Surrogate-model predictions

ML-r2SCAN+rVV10 gives Fm-3m NdSb(100) on P-3m1 BaMg2As2(10-11) (remark: this method failed a lab check: work of separation) a work of separation W_sep of 0.77 J/m2.
ML-r2SCAN+rVV10 predicts that calcium magnesium nitride (10-11) [P-3m1] with a potassium iodide (100) [Fm-3m] overlayer has a work of separation W_sep of 0.27 J/m2.
ML-r2SCAN+rVV10 gives RbNdO2(0001) [R-3m] with a dicobalt boride (110) [I4/mcm] overlayer (remark: this method failed a lab check: work of separation) a work of separation W_sep of 0.6 J/m2.
ML-r2SCAN+rVV10 gives copper cadmium germanium selenide (103) [I-42m] with a copper gallium diselenide (103) [I-42d] overlayer a work of separation W_sep of 0.88 J/m2.